Formula & Method & Remark & Result \\
\hline
melt-quenched amorphous Ge$_{0.85}$Ta$_{0.15}$O$_{2.08}$ & ML-r²SCAN with HSE06's shift & a learned potential made the glass; this method failed a lab check & estimated E$_{Tauc}$ 5.07 eV \\
Pnnm PtGe$_2$(110) contact to Pna2$_1$ MgGeN$_2$(100) & ML-r²SCAN+rVV10 with HSE06 band edges & this method failed a lab check & electron Schottky barrier 1.99 eV \\
melt-quenched amorphous La$_{0.7}$Si$_{0.3}$O$_{1.65}$ & ML-r²SCAN & a learned potential made the glass & static dielectric constant 19.1 \\
a-Al$_2$O$_3$/BiSb interface & ML-r²SCAN & a learned potential made the glass & work per unit area to separate the interface without relaxation 0.26 J/m^2 \\